The following values are all machine-learning estimates of the named functional's results, rather than calculations or measurements. Some random noise has been added.

Going by estimated HSE06, the binding energy of the complex (neutral defects, isolated defects minus complex) for substitutional manganese adjacent to substitutional titanium (Mn_Ge–Ti_Ge) in α-germanium should be about 1.6 eV.
For the binding energy E<sub>b</sub> for neutral defects (isolated defects minus complex) for Ag on Si's site next to Li on Si's site in diamond cubic Si (Fd-3m), the estimated HSE06 value is about 2.29 eV.
Turning to one molybdenum atom in an interstitial position bound to a dopant-vacancy complex of composition Te3V in diamond-cubic Ge (Fd-3m), the estimated HSE06 incremental binding energy (separate cluster and interstitial minus the combined complex, all neutral) amounts to 1.5 eV.
Entry for the molybdenum-iron pair (Mo_Si–Fe_i) in silicon (Si): estimated HSE06 binding energy (positive if they attract) (between neutral defects) = 1.6 eV.
The estimated HSE06 functional places the binding energy E_b (energy cost of separating the pair) for neutral defects for a pair made of substitutional cadmium on the germanium site and an interstitial chromium atom in zinc-blende Si0.5Ge0.5 (ordered alloy phase) at about 1.6 eV.
